Estimates, from a fitted model

compound | ML-estimated Debye temperature [kelvin]
Al$_{7}$Se$_{8}$: 240
Bi$_{6}$TmV$_{6}$: 220
Rh$_{0.91}$Ru$_{0.09}$: 460
AuCu$_{4}$Y: 280
Ni$_{2}$RbS$_{2}$: 230
Pr2.25Er0.75GePO9: 430
SrAl$_{0.24}$Ga$_{0.76}$O (P6/mmm, no. 191): 330
AlSiTb: 420
O$_{13}$Se$_{6}$Zn (R-3, no. 148): 260
ZrPd2Fe (Fm-3m): 280
Zr10Ga3Co: 280
AsOBr$_{3}$: 130
BaOs$_{2}$P$_{2}$: 290
N$_{2}$NbSn: 390
ZrSi2Mo2C: 470
O$_{7}$Se$_{4}$: 230
PrSi3: 400
NdCu0.36Ag0.04Te2: 210
GeO$_{6}$: 280
B$_{2.52}$WC$_{1.68}$: 780
N$_{3}$Re$_{7}$: 480
CeMg$_{2}$ (Fm-3m, no. 225): 240
Cu$_{5}$Ga$_{2}$MgPd$_{3}$Zr$_{6}$: 280
Sr2Ca4GeC2: 310
CrNb$_{2}$Sn: 320
Ni$_{5}$Sn$_{8}$: 270
Bi$_{2}$Rh$_{3}$Te$_{2}$: 190
Hf$_{0.08}$Zr$_{0.92}$Sb$_{1.58}$S$_{0.39}$: 300
AlCTaTi: 530
AlPd$_{2}$Sc: 280
HoS$_{6}$V$_{3}$: 370
PtSb1.81Sn0.19: 260